Machine-learning estimates, not calculations

- film of tetragonal CuMnAs(100) on fluorite-type NiSi$_2$(111): surrogate r²SCAN+rVV10 work of separation (WoS) 2.4 J/m2
- interface between Sc(0001) and C(111) (diamond structure): surrogate r²SCAN+rVV10 (remark: this method failed its lab check) interfacial cleavage energy 3 J/m2
- film of orthorhombic GdAlO$_3$(100) on orthorhombic Gd$_3$GaO$_6$(110): surrogate r²SCAN+rVV10 work of separation (WoS) 2 J/m2
- film of hexagonal Ta$_2$GaC(0001) on orthorhombic CaBr$_2$(010): surrogate r²SCAN+rVV10 (remark: this method failed a lab check: work of separation) work of separation (WoS) 0.9 J/m2
- Cmcm ZrGe2(021) on Cmcm TaB(001): surrogate r²SCAN+rVV10 work of separation (WoS) 3.2 J/m2
- Pnma HfSi(110) on R-3m TlErS2(0001): surrogate r²SCAN+rVV10 (remark: this method failed a lab check: work of separation) work of separation (WoS) 0.8 J/m2
- Im-3m Mo(100) on P-1 In4Sn3O12(01-1): surrogate r²SCAN+rVV10 (remark: this method failed a lab check: work of separation) work of separation (WoS) 3.2 J/m2
- film of cubic Ir(111) on cubic Na$_2$S(110): surrogate r²SCAN+rVV10 (remark: this method failed a lab check: work of separation) work of separation (WoS) 1.3 J/m2
- film of TaN(11$\bar{2}$0) (P$\bar{6}$2m) on bcc Na(110): surrogate r²SCAN+rVV10 work of separation (WoS) 1.4 J/m2
- film of fcc Al(111) on monoclinic Ni$_3$Sn$_4$(001): surrogate r²SCAN+rVV10 work of separation (WoS) 1.9 J/m2
- film of hexagonal Ti(10$\bar{1}$0) on monoclinic SrGa$_4$O$_7$(100): surrogate r²SCAN+rVV10 (remark: this method failed a lab check: work of separation) work of separation (WoS) 3.8 J/m2
- film of orthorhombic Ca$_3$SiO(110) on monoclinic Bi$_2$O$_3$(010): surrogate r²SCAN+rVV10 work of separation (WoS) 1 J/m2
- film of B$_{27}$-TiB(001) on hexagonal Hf(0001): surrogate r²SCAN+rVV10 work of separation (WoS) 4.8 J/m2
- film of orthorhombic FeAl$_6$(100) on orthorhombic Hf$_3$AlN(010): surrogate r²SCAN+rVV10 work of separation (WoS) 3.6 J/m2
- I4/mmm HfH2(101) on Pm-3m TmAu(100): surrogate r²SCAN+rVV10 work of separation (WoS) 2.2 J/m2
- film of cubic LaRu$_2$(110) on cubic La$_2$Hf$_2$O$_7$(110): surrogate r²SCAN+rVV10 (remark: this method failed a lab check: work of separation) work of separation (WoS) 1.3 J/m2
- film of orthorhombic Ir$_3$Si$_4$(100) on orthorhombic Mg$_2$SiO$_4$(101): surrogate r²SCAN+rVV10 (remark: this method failed a lab check: work of separation) work of separation (WoS) 1.7 J/m2
- interface between W(110) and Sc-terminated ScB$_2$(0001) (aluminium diboride structure): surrogate r²SCAN+rVV10 (remark: this method has passed no lab check, and failed one on pairs that react) interfacial cleavage energy 4 J/m2
- Pnma Nb2C(100) on R-3m RbLuS2(0001): surrogate r²SCAN+rVV10 (remark: this method failed a lab check: work of separation) work of separation (WoS) 0.2 J/m2
- R-3m Ba2NF(10-14) on Fm-3m Li2Te(111): surrogate r²SCAN+rVV10 work of separation (WoS) 0.7 J/m2
- film of cubic MgTe$_2$(100) on orthorhombic Pb$_3$O$_4$(100): surrogate r²SCAN+rVV10 work of separation (WoS) 0.7 J/m2
- P6322 Ni3N(11-21) on P63mc PbI2(0001): surrogate r²SCAN+rVV10 (remark: this method failed a lab check: work of separation) work of separation (WoS) 0.7 J/m2
- P-3m1 Sb2Te(0001) on Ibam SiS2(100): surrogate r²SCAN+rVV10 (remark: this method failed a lab check: work of separation) work of separation (WoS) 0.2 J/m2
- film of TaN(11$\bar{2}$0) (P$\bar{6}$2m) on cubic Ir(110): surrogate r²SCAN+rVV10 work of separation (WoS) 3 J/m2